Rough figures, taken from calculations and perturbed at random

## HfZrO4 (Pc), Ti on Hf's site next to Y on Zr's site, an ordered alloy
approximate HSE06 results
(2-/3-) CTL above the VBM: 4.7 eV

## 4H-SiC (P63mc, No. 186), O_i–S_C complex
approximate HSE06 results
remark: S_C–O_i(+2) is lower with its parts further apart
(2+/0) CTL above the VBM: 2.01 eV